crystal, space group, theory, remark, result
monoclinic MnSrOSe, P21/m, ML-r²SCAN, -, high-frequency dielectric constant 4.57
InSb(110) [F-43m]/La2O3(0001) [P-3m1] stack, -, ML-r²SCAN+rVV10, this method failed a lab check, work of separation W_sep 0.45 J/m²
amorphous Zn70Sb20Sn10 oxide, -, ML-r²SCAN+rVV10, a learned potential made the glass, mass density ρm 5.95 g cm⁻³
1L-MoSe2/IrO2(110), -, ML-r²SCAN+rVV10 with HSE06 band edges, this method failed a lab check, n-type barrier height 1.53 eV